Predictions of a model fitted to DFT

RhGaBa₃O₆ in R-3c, No. 167; ML-DFT-r2SCAN; electronic permittivity: 4.71
PtZnO₃ in P4mm, No. 99; ML-DFT-HSE06; electronic permittivity: 5.62
CoMnP₄O₁₂ in C2/c, No. 15; ML-r²SCAN+U and HSE06; electronic permittivity: 2.60
PtOS in P3m1, No. 156; ML-r²SCAN and r²SCAN+rVV10; electronic permittivity: 12.0
Pb₃SrS₄ in R-3m, No. 166; ML-DFT-r2SCAN; electronic permittivity by r2SCAN: 9.4
Ca3Rh2(SeO3)6 in R-3c; ML-DFT-HSE06; electronic permittivity: 3.55
CaBa₂F₆ in Immm, No. 71; ML-DFT-r2SCAN; electronic permittivity by r2SCAN: 2.26
ZnErKO₃ in Cmcm, No. 63; ML-DFT-PBEsol; electronic permittivity: 3.65
Bi₂EuO₄Cl in P4/mmm, No. 123; ML-DFT-HSE06; electronic permittivity: 4.95
CrO₅As in P2₁/c, No. 14; ML-r²SCAN+U and HSE06; electronic permittivity: 3.95
VNb₈Pr₇O₃₂ in C2, No. 5; ML-r²SCAN and HSE06; electronic permittivity: 4.32
Bi₂Hg₃P₄ in P31m, No. 157; ML-DFT-r2SCAN; electronic permittivity: 19.5